Values estimated by a neural network for known or invented materials

ML-r2SCAN+U run on Tl₂MoF₁₂ (thallium molybdenum fluoride) in P1 finished: hole mass = 14.0 m_e
ML-r2SCAN+rVV10 run on Sr₂LaBiO₇ (strontium lanthanum bismuth oxide) in P2₁ finished: hole mass = 6.0 m_e
ML-r2SCAN+rVV10 run on Tl₃Y₂NpTe₆ (thallium yttrium neptunium telluride) in C2/m finished: hole mass = 0.41 m_e
ML-r2SCAN+rVV10 run on Tl₄CrSb₂Cl₁₂ in C2/m finished: hole mass = 6.0 m_e
ML-r²SCAN run on Ca₂ScSbO₆ in C2/m finished: hole mass = 2.15 m_e
ML-r²SCAN run on Ca4CrN4 in Pnma finished: hole mass = 4.3 m_e
ML-r2SCAN+rVV10 run on KZrCl₃ (potassium zirconium chloride) in C2/c finished: hole mass = 3.6 m_e
ML-r2SCAN+rVV10 run on K2HfBr6 in P21/c finished: hole mass = 3.5 m_e
ML-r²SCAN run on 6H-Ba₃CaRu₂O₉ finished: hole mass = 5.1 m_e
ML-r2SCAN+U run on Rb₃CoO₄ (rubidium cobalt oxide) in Imm2 finished: hole mass = 9.9 m_e
ML-r2SCAN+U run on CsMnF₄·2H₂O in C2/c finished: hole mass = 18.2 m_e
ML-r2SCAN+U+rVV10 run on K2IrCl6 in Pm finished: hole mass = 4.4 m_e
ML-r²SCAN run on Ca₃(VO₄)₂ in Amm2 finished: hole mass = 4.2 m_e
ML-r2SCAN+rVV10 run on Ag2HgSnS4 in I-42m finished: hole mass = 0.84 m_e
ML-r²SCAN run on Pb(SeH)Cl in Pnma finished: hole mass = 0.94 m_e
ML-r²SCAN run on Na₂La₂Ti₃O₁₀ (sodium lanthanum titanium oxide) in Amm2 finished: hole mass = 2.87 m_e
ML-r2SCAN+rVV10 run on Al₂Ga₂Te₄Se₅ in P1 finished: hole mass = 1.14 m_e
ML-r²SCAN run on Cs₂RbCe₃Br₁₅ (cesium rubidium cerium bromide) in F4̄3m finished: hole mass = 3.9 m_e
ML-r²SCAN run on Ba₃Np₂NiH₂O₁₂ in P1 finished: hole mass = 9.5 m_e
ML-r2SCAN+U run on LaCrIrO6 in P-1 finished: hole mass = 4.1 m_e
ML-r²SCAN run on BiSb₂(PO₄)(SeO₄)₂ in P1̄ finished: hole mass = 3.4 m_e
ML-r2SCAN+rVV10 run on Na₂PbI₄ (sodium lead iodide) in Cmmm finished: hole mass = 1.35 m_e
ML-r²SCAN run on CsNa₂Be₆(InO₃)₅ in C2 finished: hole mass = 4.6 m_e
ML-r2SCAN+U run on CaMn(BO₃)₂ in R3̄ finished: hole mass = 4.0 m_e
ML-r2SCAN+rVV10 run on Rb₆HCl₅ in C2/m finished: hole mass = 22.8 m_e
ML-r2SCAN+rVV10 run on Cs₃TlCd₂Br₈ (cesium thallium cadmium bromide) in P3̄m1 finished: hole mass = 1.38 m_e
ML-r2SCAN+rVV10 run on RbLiNpPo₃ in P3̄ finished: hole mass = 1.75 m_e
ML-r2SCAN+rVV10 run on RaGeSe₃ in C2/m finished: hole mass = 0.92 m_e
ML-r²SCAN run on CdPtTi₂O₇ (cadmium platinum titanium oxide) in C2 finished: hole mass = 2.56 m_e
ML-r²SCAN run on Y₃Ti₂Pb₈I₃O₂₁ in R3̄ finished: hole mass = 3.3 m_e
ML-r2SCAN+rVV10 run on C₁₂H₁₀Cu₂N₄O₈ in P2₁/c finished: hole mass = 11.8 m_e
ML-r²SCAN run on BiYO₂Te in I4mm finished: hole mass = 0.46 m_e